# ML estimates

Calculations on bilayer Hf2AsTe2 with ML-r²SCAN+rVV10 (remark: this method failed a lab check) yield a reversible work of separation per unit interface area of 0.352 J m-2.
Calculations on amorphous FeZrAuSi alloy (atomic ratio Fe:Zr:Au:Si = 51:34:6:9) with ML-DFT-r2SCAN (remark: a learned potential made the glass) yield a dens. of 7.60 g/cm3.
Calculations on Sm2CdGe2 (samarium cadmium germanide) in P4/mbm with ML-DFT-r2SCAN yield an enthalpy of formation of -0.83 eV atom⁻¹.
With ML-HSE06 + spin-orbit coupling, we obtain for the Al0.9375In0.0625As/indium phosphide heterojunction, coherently strained to (001)-oriented GaAs (remark: this method failed a lab check) a valence-band offset (In0.0625Al0.9375As minus InP) of -0.17 eV.
With ML-DFT-HSE06, we obtain for BeInCl3 (beryllium indium chloride) in C2/m a predicted E_g of 4.01 eV.
With ML-r²SCAN+rVV10, we obtain for amorphous In63P21Hf16 oxide (remark: a learned potential made the glass) a dens. of 6.34 g/cm3.
Calculations on the point defect Nb_Mo in ZnMo2O7 (zinc molybdenum oxide) in P21 with ML-DD-RSH-CAM (remark: further charges may be stable) yield an acceptor level (0/-1) above E_v of 3.57 eV.
Calculations on the point defect K_Ba in Ba3Al3As5 (barium aluminum arsenide) in R-3c (in the growth that favours it most) with ML-r²SCAN+rVV10 with HSE06 band edges (remark: further charges may be stable) yield a defect formation energy E^f for a mid-gap Fermi level of -0.24 eV.
Calculations on amorphous Ta43Si36Hf21 oxide with ML-r²SCAN with HSE06's shift (remark: a learned potential made the glass; this method failed a lab check) yield a predicted E_g (Tauc) of 5.06 eV.
Calculations on SrV2F12 (strontium vanadium fluoride) in R-3m with ML-DFT-HSE06 yield a predicted E_g of 5.02 eV.
Calculations on Rh4IrPt7 in P-3m1 with ML-DFT-r2SCAN yield a predicted E_g of 0.00 eV.
With ML-HSE06 + spin-orbit coupling, we obtain for GaAs0.9375P0.0625/In0.375Al0.625As0.5P0.5 on GaAs(001) (remark: this method failed a lab check) a conduction-band offset (In0.375Al0.625As0.5P0.5 minus GaAs0.9375P0.0625) of 0.15 eV.